| compound | space group | theory | remark | result |
|---|---|---|---|---|
| tetragonal K6Li6Ac3Re3W4N22 | I-4, no. 82 | ML-r²SCAN | - | high-frequency dielectric constant ε_∞ (r2SCAN) 4.93 |
| magnesium silicon zirconium oxynitride glass (Si/(Mg+Si+Zr) = 0.34, Zr/(Mg+Si+Zr) = 0.13, N/(N+O) = 0.47) | - | ML-r²SCAN+rVV10 | a learned potential made the glass | tensile modulus 143 GPa |
| cubic PrB6(111)/orthorhombic perovskite BaTiO3(010), coincidence cell 2 | - | ML-r²SCAN+rVV10 | this method failed a lab check | ideal work of separation 1.17 J m⁻² |
| tetragonal Mo2SbO6 | P4_2/mnm, no. 136 | ML-HSE | - | predicted bandgap energy 0.59 eV |